Surrogate-model predictions

We ran estimated HSE06 on Y at a site normally held by Hf as a nearest neighbour of the P-on-Hf substitution in monoclinic HfO2 (P21/c) (remark: shallow levels aren't counted) and found that its 0/-2 ionization level above the VBM is 4.3 eV. We ran ML-HSE06 on a complex of interstitial nickel and a tin interstitial in rutile SnO2 (P42/mnm) (remark: shallow levels aren't counted) and found that its ε(+6/+4) referenced to the valence band edge is 0.98 eV. We ran ML-predicted HSE06 on interstitial N next to interstitial O in cubic BAs (F-43m) (remark: shallow levels aren't counted) and found that its (0/-1) level measured from the valence band maximum is 0.77 eV. We ran ML-estimated HSE06 on a vacant C site next to one Au atom in place of a host C atom in C (Fd-3m) (remark: shallow levels aren't counted) and found that its ε(-1/-2) referenced to the valence band edge is 3.67 eV. When C at a site normally held by O adjacent to Cd on the Zr sublattice in monoclinic ZrO2 (P21/c) is calculated with ML-HSE06 (remark: shallow levels aren't counted), the thermodynamic +1/0 level above the valence band is 3.43 eV. We ran ML-predicted HSE06 on Ti substituting for Si beside Sb at a Si site in 4H-SiC (remark: shallow levels aren't counted) and found that its thermodynamic charge transition level (+1/0) from the valence band is 2.54 eV. We ran ML-estimated HSE06 on the nearest-neighbour pair of a single Ti atom replacing Al and Zn occupying one La site in rhombohedral LaAlO3 (R-3c) (remark: shallow levels aren't counted) and found that its transition level above valence band (+2/+1) is 0.25 eV. When the C_Se-Mn_i pair in zinc-blende ZnSe is calculated with estimated HSE06 (remark: shallow levels aren't counted), the +1/0 ionization level above the VBM is 1.15 eV. When the nearest-neighbour pair of Ba occupying one Al site and F on the O sublattice in α-Al2O3 is calculated with ML-estimated HSE06 (remark: shallow levels aren't counted), the ε(0/-2) above the valence band maximum is 7.49 eV. When a single Nb atom replacing In next to substitutional W on the In site in bixbyite In2O3 (Ia-3) is calculated with ML-predicted HSE06 (remark: shallow levels aren't counted), the (+4/+3) level measured from the valence band maximum is 2.27 eV. When hafnium at a silicon site beside arsenic at a silicon site in α-quartz SiO2 is calculated with ML-predicted HSE06 (remark: shallow levels aren't counted), the transition level above valence band (+1/-1) is 4.12 eV. When the Pd_Si-Cu_i pair in diamond cubic Si (Fd-3m) is calculated with ML-estimated HSE06 (remark: shallow levels aren't counted), the ε(+1/0) − E_V is 0.48 eV. When a single Be atom replacing La and the Li_La substitutional defect on neighbouring sites in A-La2O3 is calculated with ML-estimated HSE06 (remark: shallow levels aren't counted), the -4/-5 thermodynamic level (from VBM) is 5.29 eV. We ran surrogate HSE06 on a nearest-neighbor pair of lithium on the titanium site and substitutional calcium on the titanium sublattice in anatase TiO2 (I41/amd) (remark: shallow levels aren't counted) and found that its transition level above valence band (0/-1) is 1.26 eV. We ran estimated HSE06 on Se replacing an O atom paired with the O vacancy in orthorhombic Si2N2O (remark: shallow levels aren't counted) and found that its 0/-1 level, VBM-referenced is 5.5 eV. We ran surrogate HSE06 on a Sr atom occupying a Ge site next to an O vacancy in quartz-type GeO2 (remark: shallow levels aren't counted) and found that its E(+1/0) − E_VBM is 1.89 eV. We ran estimated HSE06 on Sn on the Ca sublattice directly beside a vacancy on the F sublattice in CaF2 (Fm-3m) (remark: shallow levels aren't counted) and found that its E(+3/+1) − E_VBM is 4.6 eV. We ran ML-estimated HSE06 on an extra H atom between lattice sites directly beside Sr substituting for Hf in HfSiO4 (I41/amd) (remark: shallow levels aren't counted) and found that its (-1/-3) level measured from the valence band maximum is 5.58 eV. When the Br-on-As substitution and the Li interstitial on neighbouring sites in zinc-blende GaAs (F-43m) is calculated with estimated HSE06 (remark: shallow levels aren't counted), the location of ε(+3/+1) above the valence band edge is 0.66 eV. When the nearest-neighbour pair of Ti occupying one W site and Si substituting for S in 2H-WS2 (P63/mmc) is calculated with ML-HSE06 (remark: shallow levels aren't counted), the ε(0/-1) above the valence band maximum is 0.41 eV. We ran surrogate HSE06 on a Fe_i interstitial beside S at an O site in beta-Ga2O3 (C2/m) (remark: shallow levels aren't counted) and found that its position of the +1/0 level above the VBM is 3.73 eV. When Sr substituting for Zr next to a Li interstitial in HfZrO4 (Pc) (an ordered alloy) is calculated with ML-HSE06 (remark: shallow levels aren't counted), the location of ε(-1/-3) above the valence band edge is 5.39 eV. We ran surrogate HSE06 on the Sc_Zr-V_Zr pair in ZrSiO4 (I41/amd) (remark: shallow levels aren't counted) and found that its position of the 0/-1 level above the VBM is 1.34 eV. We ran ML-HSE06 on one Ga atom in place of a host Al atom next to substitutional Re on the Al site in wurtzite AlN (remark: shallow levels aren't counted) and found that its thermodynamic +2/+1 level above the valence band is 2.18 eV. We ran surrogate HSE06 on the Fe_Si-O_N complex in beta-Si3N4 (P63/m) (remark: shallow levels aren't counted) and found that its transition level above valence band (+1/0) is 0.29 eV. We ran ML-predicted HSE06 on Fe on Ga's site next to Zr on Ga's site in wurtzite GaN (remark: shallow levels aren't counted) and found that its +1/0 level relative to the VBM is 2.13 eV. When the In_Be-S_O complex in wurtzite BeO is calculated with ML-estimated HSE06 (remark: shallow levels aren't counted), the +1/-1 thermodynamic level (from VBM) is 7.02 eV.